Surrogate-model predictions

crystal; method; work of separation [J/m2]
P4132 Mo3Al2C(110) on Pm-3n V3Sb(110); surrogate r2SCAN+rVV10; 5.45